# Surrogate-model predictions (not first-principles results)

| Compound | Space group | Method | Result |
|---|---|---|---|
| Sn₄Te₃Se | I4mm | ML-r2SCAN+rVV10 | Drude plasma frequency 0.9 eV |
| Mo₃GeC | Cmcm | ML-r²SCAN | plasma energy ħω_p (r2SCAN) 4.0 eV |
| GdNiSb | P63mc | ML-r²SCAN | Drude plasma frequency 1.7 eV |
| Zr₇Ta₃TiAu₃₅ | Imma | ML-r²SCAN | Drude plasma frequency 2.8 eV |
| Sc₂SrGa₂ | P4/mbm | ML-r²SCAN | Drude plasma frequency 2.7 eV |
| Ba₃Ag₄Al₂ | C2/m | ML-r²SCAN | Drude plasma frequency 2.8 eV |
| Be₄MnTa₃N₈ | R3̄m | ML-r²SCAN | Drude plasma frequency 3.8 eV |
| Dy₅Al₂S₂ | Cmce | ML-r²SCAN | plasma energy ħω_p (r2SCAN) 1.9 eV |
| RuRh₃Zn₂ | P4/mmm | ML-r²SCAN | Drude plasma frequency 5.5 eV |
| Nb₂Ge₃ | P4/mbm | ML-r²SCAN | Drude plasma frequency 3.1 eV |
| WSc₆Ga | P4/mmm | ML-r²SCAN | Drude plasma frequency 2.1 eV |
| La3As2Se | P-3m1 | ML-r2SCAN+rVV10 | Drude plasma frequency 3.5 eV |
| Pd4PtAsS2 | P2/m | ML-r²SCAN | Drude plasma frequency 3.6 eV |
| ScTiB₄ | P6/mmm | ML-r2SCAN, from the Fermi surface | mean plasma energy ħω_p 5.2 eV |
| YbAu₂Al₈ | Pbam | ML-r²SCAN | Drude plasma frequency 3.6 eV |
| Nb₃W₂Mo | Cmmm | ML-r²SCAN | Drude plasma frequency 7.5 eV |
| YAg | P6₃/mcm | ML-r²SCAN | Drude plasma frequency 3.6 eV |
| Ca₂Co₂CAs₂ | C2/m | ML-r²SCAN | Drude plasma frequency 2.7 eV |
| YAgSn | P63mc | ML-r²SCAN | Drude plasma frequency 1.8 eV |
| VFe₂Zn₅ | Fmm2 | ML-r²SCAN | Drude plasma frequency 3.3 eV |
| V₂Ge₅Pd | P1̄ | ML-r²SCAN | Drude plasma frequency 1.6 eV |
| Sc₆Ge₅ | Ibam | ML-r²SCAN | Drude plasma frequency 1.6 eV |
| TiTe₅C₃ | C2/m | ML-r²SCAN | Drude plasma frequency 2.0 eV |
| Y₂Sc₂CoP | C2/m | ML-r²SCAN | Drude plasma frequency 1.6 eV |
| MgCo₃As₂PRu₂ | C2/m | ML-r²SCAN | Drude plasma frequency 2.7 eV |
| Ti₅In₂Sb | I4/mcm | ML-r2SCAN+rVV10 | Drude plasma frequency 2.0 eV |
| Hf4MgZn4Cu4Mo3 | F-43m | ML-r²SCAN | Drude plasma frequency 2.5 eV |
| Rh₃Ag | Pm3̄n | ML-r²SCAN | Drude plasma frequency 5.9 eV |
| CaYb₃Mg₃CuO₂ | Amm2 | ML-r²SCAN | Drude plasma frequency 2.6 eV |
| Fe₂Co₃Ge | Cmmm | ML-r²SCAN | Drude plasma frequency 5.3 eV |
| Cu4Sn2SbP | P63/mmc | ML-r²SCAN | Drude plasma frequency 6.6 eV |
| Hf2Mg3Au2 | C2/m | ML-r²SCAN | Drude plasma frequency 3.7 eV |